tetragonal ordered Ta0.4Nb0.6P2 (space group P4/nbm, #125), P vacancy hopping, path: the easiest by ML-r2SCAN on a learned potential's paths -> Em 0.76 eV
cubic ordered Mg0.75Hg0.25Se (space group P-43m, #215), Mg vacancy hopping, ion charge: 2, path: the easiest by ML-HSE06 on a learned potential's paths -> Em 0.82 eV